Machine-learning estimates, not calculations

surrogate HSE06 predicts that the Br_N-V_N complex in wurtzite GaN (P63mc) (remark: shallow levels aren't counted) has an energy of the +2/+1 transition below the conduction band bottom of 0.99 eV.